Approximate values from a learned model for known or invented materials (not simulated directly):

With ML-r2SCAN+rVV10, we obtain for Al(001) deposited on YSi(111) (remark: this method failed a lab check) an ideal work of separation of 2.0 J m⁻². Calculations on the (010) facet of ScPdAl4 (Cmcm) with ML-r2SCAN meta-GGA yield a r²SCAN adsorption energy of H of -0.4 eV. With ML-r2SCAN+rVV10 with HSE06 band edges, we obtain for monolayer antimonene on Ru(11-20) (remark: this method failed a lab check) a ΦBn of 1.0 eV. Calculations on the (11-21) facet of KFe4N4 (P-3m1) with ML-r2SCAN meta-GGA yield a workfunction of 3.4 eV. Calculations on Fe2NiF8 (P2_1) with ML-r2SCAN+U yield an estimated band gap Eg of 3.2 eV. With ML-r2SCAN meta-GGA, we obtain for Ca12Al14O33 (I-4) (remark: without LO-TO splitting) a highest-frequency Γ mode without LO–TO splitting of 917 cm-1. Calculations on P63/mmc Zr2InN(0001) on I41/a NbO2(100) with ML-r2SCAN+rVV10 with HSE06 band edges (remark: this method failed a lab check) yield a ΦBn of 0.4 eV. Calculations on Ca2Au4InZn3 (P-4m2) with ML-r2SCAN meta-GGA yield a bulk modulus B of 78 GPa.